Surrogate-model predictions

With ML-HSE06, we obtain for the C_O–Mo_Hf complex in m-hafnium(IV) oxide (remark: shallow levels aren't counted) a triple acceptor level (3−/2−) below Ec of 0.28 eV.
Calculations on Ga on C's site next to Sn on C's site in 3C-SiC (F-43m) with ML-HSE06 (remark: shallow levels aren't counted) yield a triple donor level (2+/3+) below Ec of 2.23 eV.
Calculations on P interstitial migration in gallium sesquioxide (Ga2O3) (C2/m, No. 12) (β-phase, singly negative) with ML-HSE06 yield a migration barrier of 1.02 eV.